Surrogate-model predictions

We ran ML-predicted HSE06 on a pair made of a Hf atom occupying a Ga lattice site and a Hf atom occupying a Ga lattice site in beta-Ga2O3 and found that its pair binding energy (energy cost of separating the pair) for Fermi level at the host's own trapped hole's level is -0.32 eV.

We ran ML-estimated HSE06 on a pair made of a Ta atom occupying a Hf lattice site and a Ti atom occupying a Hf lattice site in baddeleyite-type HfO2 (remark: shallow levels aren't counted) and found that its (0/-) charge transition level above the VBM is 4.78 eV.

We ran estimated r2SCAN on the As–vacancy pair moving on the O sublattice in zircon-type ZrSiO4 in I41/amd (1- charge state) and found that its migration barrier is 3.78 eV.

When In interstitial migration in 4H-SiC in P63mc (1+ charge state) is calculated with ML-r2SCAN, the migration barrier is 2.13 eV.

We ran ML-estimated HSE06 on a pair made of the C interstitial and the Ni interstitial in Si-I and found that its pair binding energy (energy cost of separating the pair) for C_i^{+} + Ni_i^{0} -> (C_i–Ni_i)^{+} is 0.73 eV.

When a pair made of a C atom occupying a Ga lattice site and a Ca atom occupying a Ga lattice site in wurtzite GaN in P63mc is calculated with estimated HSE06, the pair binding energy (energy cost of separating the pair) for C_Ga^{+} + Ca_Ga^{0} -> (C_Ga–Ca_Ga)^{+} is 1.52 eV.

We ran surrogate HSE06 on a pair made of a C atom occupying an O lattice site and a Re atom occupying a Si lattice site in α-quartz SiO2 and found that its pair binding energy (energy cost of separating the pair) for E_F at midgap is 2.94 eV.

When a pair made of an As atom occupying a B lattice site and a Ge atom occupying a B lattice site in h-BN is calculated with estimated HSE06 (remark: shallow levels aren't counted), the (3+/2+) charge transition level above the VBM is 1.04 eV.

When Au interstitial migration in hexagonal La2O3 in P-3m1 (3+ charge state) is calculated with ML-r2SCAN, the migration barrier is 1.09 eV.

We ran surrogate HSE06 on Co interstitial migration in monoclinic ZrO2 in P21/c (1+ charge state) and found that its migration barrier is 2.78 eV.

We ran surrogate HSE06 on a pair made of a Ge atom occupying an Al lattice site and a P atom occupying an O lattice site in alpha-Al2O3 and found that its pair binding energy (energy cost of separating the pair) for Ge_Al^{+} + P_O^{2+} -> (Ge_Al–P_O)^{3+} is -0.13 eV.

We ran ML-estimated HSE06 on a pair made of an I atom occupying a N lattice site and a Ti atom occupying a Si lattice site in β-Si3N4 in P63/m and found that its pair binding energy (energy cost of separating the pair) for neutral defects is 1.92 eV.

When Ga on Si's site next to Zn on Si's site in zinc-blende SiGe in F-43m (an ordered alloy) is calculated with surrogate HSE06, the pair binding energy (energy cost of separating the pair) for Ga_Si^{-} + Zn_Si^{0} + h⁺ -> (Ga_Si–Zn_Si)^{0} is 0.14 eV.

When Lu on In's site next to Te on O's site in bixbyite In2O3 in Ia-3 is calculated with surrogate HSE06, the pair binding energy (energy cost of separating the pair) for Lu_In^{0} + Te_O^{0} -> (Lu_In–Te_O)^{0} is -0.02 eV.

We ran ML-predicted HSE06 on Na on Hf's site next to S on O's site in HfZrO4 in Pc (an ordered alloy) and found that its pair binding energy (energy cost of separating the pair) for neutral defects is 3.96 eV.

When a pair made of a H substitutional and the F interstitial in diamond-cubic Ge in Fd-3m is calculated with ML-estimated HSE06, the pair binding energy (energy cost of separating the pair) for H_Ge^{3-} + F_i^{+} -> (H_Ge–F_i)^{2-} is 1.24 eV.

When N migration by the interstitial mechanism in LaAlO3 in R-3c (rhombohedral, charge +3) is calculated with ML-r2SCAN, the migration barrier is 1.4 eV.

We ran surrogate HSE06 on a pair made of a Ga atom occupying a Zn lattice site and a Sn atom occupying a Zn lattice site in ZnTe in F-43m and found that its pair binding energy (energy cost of separating the pair) for Ga_Zn^{-} + Sn_Zn^{0} -> (Ga_Zn–Sn_Zn)^{-} is 0.15 eV.

When Co interstitial migration in wurtzite ZnO in P63mc (1+ charge state) is calculated with ML-estimated HSE06, the migration barrier is 0.69 eV.

We ran ML-predicted HSE06 on W migration by the interstitial mechanism in Y3Al5O12 in Ia-3d (garnet, charge 0) and found that its migration barrier is 1.26 eV.

We ran ML-predicted r2SCAN on Ge migration by the interstitial mechanism in CdTe in F-43m (zinc-blende, charge +4) and found that its migration barrier is 1.27 eV.

When a pair made of a K atom occupying a Si lattice site and a P atom occupying a Si lattice site in sinoite (Si2N2O) is calculated with surrogate HSE06, the pair binding energy (energy cost of separating the pair) for K_Si^{-} + P_Si^{+} -> (K_Si–P_Si)^{0} is 1.66 eV.

When a pair made of an Y atom occupying a Mg lattice site and the Cl interstitial in rock-salt MgO is calculated with ML-predicted HSE06, the pair binding energy (energy cost of separating the pair) for Y_Mg^{+} + Cl_i^{+} -> (Y_Mg–Cl_i)^{2+} is -0.27 eV.

We ran surrogate HSE06 on a pair made of an Al atom occupying a Sr lattice site and a Ga atom occupying a Ti lattice site in antiferrodistortive TiSrO3 (remark: shallow levels aren't counted) and found that its (2+/0) charge transition level below the CBM is 2.95 eV.

We ran estimated HSE06 on a pair made of a C atom occupying an O lattice site and a Nb atom occupying a Ge lattice site in rutile GeO2 in P42/mnm and found that its pair binding energy (energy cost of separating the pair) for C_O^{2-} + Nb_Ge^{+} -> (C_O–Nb_Ge)^{-} is 1.38 eV.

We ran ML-HSE06 on a pair made of a Mg atom occupying a W lattice site and a Ta atom occupying a W lattice site in tungstenite (WS2) in P63/mmc (remark: shallow levels aren't counted) and found that its (2-/3-) charge transition level above the VBM is 1.34 eV.

When a pair made of a Cl atom occupying a N lattice site and a Na atom occupying an Al lattice site in wurtzite AlN in P63mc is calculated with surrogate HSE06, the pair binding energy (energy cost of separating the pair) for neutral defects is 9.54 eV.

When a pair made of a Be atom occupying a Si lattice site and a Si vacancy in zircon-type HfSiO4 is calculated with estimated HSE06, the pair binding energy (energy cost of separating the pair) for Be_Si^{0} + V_Si^{0} -> (Be_Si–V_Si)^{0} is 1.4 eV.

We ran ML-predicted HSE06 on a pair made of an Al substitutional and the N interstitial in diamond (C) (remark: shallow levels aren't counted) and found that its (-/2-) charge transition level above the VBM is 4.15 eV.

We ran estimated HSE06 on a pair made of a P atom occupying an O lattice site and an Y vacancy in cubic Y2O3 in Ia-3 and found that its pair binding energy (energy cost of separating the pair) for P_O^{3+} + V_Y^{3-} -> (P_O–V_Y)^{0} is 4.96 eV.

We ran surrogate HSE06 on Lu on Ca's site next to interstitial F in CaF2 in Fm-3m and found that its pair binding energy (energy cost of separating the pair) for Lu_Ca^{+} + F_i^{0} -> (Lu_Ca–F_i)^{+} is 0.01 eV.

When a pair made of an I atom occupying a Sb lattice site and the Mn interstitial in GaSb-I is calculated with estimated HSE06 (remark: shallow levels aren't counted), the (2+/+) charge transition level above the VBM is 0.45 eV.